| Formula | Symmetry | Method | Visible transmittance T_vis at a film thickness of 10 nm [%] |
|---|---|---|---|
| orthorhombic Pt3Sn4Co3In2 | Pmmm, #47 | ML-r2SCAN | 25.4 |
| hexagonal TbSi3Tc5 | P63/mcm, #193 | ML-r2SCAN | 21.1 |
| tetragonal Fe3AgPt4Y2 | P-4m2, #115 | ML-r2SCAN | 26.1 |
| CaZn2Si2 | I4/mmm | ML-r2SCAN | 19.5 |
| YHf5Se6 | C2/m | ML-r2SCAN | 40.4 |
| orthorhombic CuPdMg | Pnma, #62 | ML-r2SCAN | 37.0 |
| Sc6SeSb2La3 | C2/m | ML-r2SCAN+rVV10 | 34.8 |
| orthorhombic In6ScBa5 | Cmmm, #65 | ML-r2SCAN | 30.6 |